Surrogate-model predictions

ML-estimated r²SCAN+rVV10 run on RuSe2(100)/KSmS2(10-14) junction finished: work of separation W_sep = 0.73 J/m2
ML-estimated r²SCAN+rVV10 run on PrHg(110)/Co2B(101) junction finished: work of separation W_sep = 3 J/m2
ML-estimated r²SCAN+rVV10 run on C2/c BiVO4(010) on Pa-3 MgTe2(100) finished: work of separation W_sep = 0.86 J/m2
ML-estimated r²SCAN+rVV10 run on HoAs(100)/Ta2Si(101) junction finished: work of separation W_sep = 2.14 J/m2
ML-estimated r²SCAN+rVV10 run on Re(10-11)/Mo(110) junction finished: work of separation W_sep = 5.91 J/m2
ML-estimated r²SCAN+rVV10 run on SmRh(110)/AlAsO4(10-12) junction (remark: this method failed a lab check: work of separation) finished: work of separation W_sep = 2.89 J/m2
ML-estimated r²SCAN+rVV10 run on P63/mmc Ti(10-10) on C2/c GdNbO4(010) (remark: this method failed a lab check: work of separation) finished: work of separation W_sep = 2.46 J/m2
ML-estimated r²SCAN+rVV10 run on LaS(100)/WN(10-10) junction finished: work of separation W_sep = 2.29 J/m2
ML-estimated r²SCAN+rVV10 run on Im-3m Na(111) on Pm-3n Nb3Ge(110) finished: work of separation W_sep = 1.35 J/m2
ML-estimated r²SCAN+rVV10 run on LiPb(01-12)/Ta(100) junction finished: work of separation W_sep = 2.1 J/m2
ML-estimated r²SCAN+rVV10 run on Ge(111)/SrMg2Sb2(0001) junction finished: work of separation W_sep = 1.07 J/m2
ML-estimated r²SCAN+rVV10 run on P21/c MoO2(010) on P63mc AlN(11-20) (remark: this method failed a lab check: work of separation) finished: work of separation W_sep = 1.93 J/m2
ML-estimated r²SCAN+rVV10 run on Cmcm CaTi2O4(010) on I4/mcm Ta2Si(101) finished: work of separation W_sep = 2.48 J/m2
ML-estimated r²SCAN+rVV10 run on Fe3O4(111)/TaB2(0001) junction finished: work of separation W_sep = 3.28 J/m2
ML-estimated r²SCAN+rVV10 run on AlInP2(100) [zincblende (110)]/PdS2(001) junction finished: work of separation W_sep = 0.29 J/m2
ML-estimated r²SCAN+rVV10 run on P63/mmc Mg(0001) on Pm-3m BaMoO3(100) finished: work of separation W_sep = 1.61 J/m2
ML-estimated r²SCAN+rVV10 run on NdPt2(110)/CuGaSe2(110) junction (remark: this method failed a lab check: work of separation) finished: work of separation W_sep = 1.81 J/m2
ML-estimated r²SCAN+rVV10 run on SrPd5(10-10)/TiRu(111) junction finished: work of separation W_sep = 4.52 J/m2
ML-estimated r²SCAN+rVV10 run on RbLaO2(10-14)/La2Zr2O7(110) junction finished: work of separation W_sep = 0.99 J/m2
ML-estimated r²SCAN+rVV10 run on Si(111)/Ca3SiO(110) junction finished: work of separation W_sep = 2.06 J/m2
ML-estimated r²SCAN+rVV10 run on Pb(111) on TiSi2(111) (C49 structure) (remark: this method has passed no lab check, and failed one on pairs that react) finished: work of separation W_sep = 1.14 J/m2
ML-estimated r²SCAN+rVV10 run on Ta(110)/BaNiO3(11-20) junction (remark: this method failed a lab check: work of separation) finished: work of separation W_sep = 4.92 J/m2
ML-estimated r²SCAN+rVV10 run on C2/c V2Se9(110) on P63/mmc InGaO3(11-20) finished: work of separation W_sep = 0.42 J/m2
ML-estimated r²SCAN+rVV10 run on Co2MnSi(110)/NdZn(100) junction finished: work of separation W_sep = 3.07 J/m2
ML-estimated r²SCAN+rVV10 run on LiPd(0001)/Ti3Al(10-10) junction finished: work of separation W_sep = 4.51 J/m2
ML-estimated r²SCAN+rVV10 run on Fm-3m HfC(100) on Cmcm ZrSi2(021) finished: work of separation W_sep = 2.08 J/m2
ML-estimated r²SCAN+rVV10 run on ScB2(10-11)/TaSb2(10-1) junction finished: work of separation W_sep = 1.62 J/m2
ML-estimated r²SCAN+rVV10 run on Cs2S3(010)/BaWO4(112) junction finished: work of separation W_sep = 0.51 J/m2
ML-estimated r²SCAN+rVV10 run on Ti2Se(110)/V2O5(001) junction (remark: this method failed a lab check: work of separation) finished: work of separation W_sep = 4.13 J/m2
ML-estimated r²SCAN+rVV10 run on LaRu2(100)/BiO2(100) junction (remark: this method failed a lab check: work of separation) finished: work of separation W_sep = 4.89 J/m2
ML-estimated r²SCAN+rVV10 run on Ru(10-10)/Cu2ZnGeSe4(101) junction (remark: this method failed a lab check: work of separation) finished: work of separation W_sep = 3.03 J/m2
ML-estimated r²SCAN+rVV10 run on Li(110)/orthorhombic SrZrO3(001) junction (remark: this method failed a lab check: work of separation) finished: work of separation W_sep = 1.17 J/m2